ML-r2SCAN predicts that the titanium gallium iron boride Ti2GaFe2B6 (P-1, No. 2) has a bandwidth of hyperbolic dispersion of 0.000 eV. ML-r2SCAN shifted to the HSE06 gap predicts that CsGd(NH2)4 (C2/c, No. 15) has an Abbe number V_d of 32.2. ML-r2SCAN+U and HSE06 predicts that the gadolinium iron sulfide Gd3FeS6 (Cmc2_1, No. 36) has a max. shear d coefficient of 4.5 pC/N. ML-r2SCAN gives NpAl3 (Pm-3m) a Re(ε) at 633 nm of 4.2.